Surrogate-model predictions

When a Sr4P2O (110)/Ga2Te5 (100) stack is calculated with ML-estimated r2SCAN+rVV10, the work of separation is 0.63 J/m².
We ran ML-estimated r2SCAN+rVV10 on an YPt2 (111)/WSi2 (001) stack and found that its work of separation is 3.8 J/m².
When P-3m1 BaMg2Bi2(10-11) on F-43m LiZnN(110) is calculated with ML-estimated r2SCAN+rVV10, the work of separation is 1.09 J/m².
When a CaZnF4 (001)/AlGa3N4 (010) [wurtzite (11-20)] stack is calculated with ML-estimated r2SCAN+rVV10, the work of separation is 2.3 J/m².
When V(110) on Sr-ended SrMoO3(001) (cubic perovskite structure) is calculated with ML-estimated r2SCAN+rVV10 (remark: this method has passed no lab check, and failed one on pairs that react), the work of separation is 1.79 J/m².
We ran ML-estimated r2SCAN+rVV10 on a Ni2In3 (01-11)/Nb3Pt (111) stack and found that its work of separation is 3.21 J/m².
When a Ta2N (0001)/BeF2 (10-10) stack is calculated with ML-estimated r2SCAN+rVV10 (remark: this method failed a lab check: work of separation), the work of separation is 1.33 J/m².
When an AlP (110)/Ca3SiO (001) stack is calculated with ML-estimated r2SCAN+rVV10, the work of separation is 1.14 J/m².
When a Ba5Ta4O15 (0001)/TbPO4 (110) stack is calculated with ML-estimated r2SCAN+rVV10, the work of separation is 0.84 J/m².
We ran ML-estimated r2SCAN+rVV10 on a CsHgF3 (100)/GeS (100) stack and found that its work of separation is 0.6 J/m².
When a HgCdTe2 (001) [zincblende (100)]/PbCl2 (100) stack is calculated with ML-estimated r2SCAN+rVV10, the work of separation is 0.25 J/m².
We ran ML-estimated r2SCAN+rVV10 on a Sc2C (01-11)/ZrRh3 (100) stack and found that its work of separation is 3.88 J/m².